# Predictions of a model fitted to DFT for possibly hypothetical materials

When a-Hf₂₁.₇Lu₁₃.₉O₆₄.₃ is calculated with ML-r2SCAN+rVV10 (remark: a learned potential made the glass), the Young's modulus is 138 GPa.
When amorphous Sb12Si8Sn44Se36 is calculated with ML-r2SCAN+rVV10 (remark: a learned potential made the glass), the Young's modulus is 30.8 GPa.
When a-WTeS (atomic ratio W:Te:S = 30:54:16) is calculated with ML-r2SCAN+rVV10 (remark: a learned potential made the glass), the Young's modulus is 35.1 GPa.
We ran ML-r2SCAN+rVV10 on a-Zr₂₃.₈Ti₆.₁La₄.₁O₆₆ (remark: a learned potential made the glass) and found that its Young's modulus is 128 GPa.
We ran ML-r2SCAN+rVV10 on a-AgO (atomic ratio Ag:O = 65:35, density 2.463 g/cm³) (remark: a learned potential made the glass) and found that its Young's modulus is 76 GPa.
When a-Zr₁₉.₅Y₉.₉Hf₈.₈O₄₂.₇N₁₉.₂ is calculated with ML-r2SCAN+rVV10 (remark: a learned potential made the glass), the Young's modulus is 138 GPa.
When RhTaBi amorphous alloy (atomic ratio Rh:Ta:Bi = 44:38:18) is calculated with ML-r2SCAN (remark: a learned potential made the glass; the modulus is about 15% above a fully relaxed glass's), the Young's modulus is 96 GPa.
When a-Zn₁₃.₂W₈.₉Ge₇.₉In₅.₇O₆₄.₃ is calculated with ML-r2SCAN+rVV10 (remark: a learned potential made the glass), the Young's modulus is 66 GPa.
When amorphous Hf89Mg11 oxide is calculated with ML-r2SCAN+rVV10 (remark: a learned potential made the glass), the Young's modulus is 150 GPa.
When CoTiTaSi amorphous alloy (atomic ratio Co:Ti:Ta:Si = 79:7:5:9) is calculated with ML-r2SCAN (remark: a learned potential made the glass; the modulus is about 15% above a fully relaxed glass's), the Young's modulus is 164 GPa.
When MgFeZr amorphous alloy (atomic ratio Mg:Fe:Zr = 48:34:18) is calculated with ML-r2SCAN (remark: a learned potential made the glass; the modulus is about 15% above a fully relaxed glass's), the Young's modulus is 64 GPa.
When amorphous magnesia is calculated with ML-r2SCAN+rVV10 (remark: a learned potential made the glass), the Young's modulus is 125 GPa.